Approximate values from a learned model (not first-principles results).

compound  space group  functional  surface energy [J/m2]
(10-12)-oriented Re3Sc2V surface  P6_3/mmc, no. 194  ML-r2SCAN  2.73
(10-11)-oriented Au3MnSn4 surface  P3m1, no. 156  ML-r2SCAN  0.66